Estimates, from a fitted model

Lab notebook, p. 12: NiP12Ir4 (Im-3), ML-estimated bulk modulus = 173 GPa
As discussed, the ML-estimated bulk modulus K of EuMn$_{3}$C$_{7}$ is 114 gigapascals.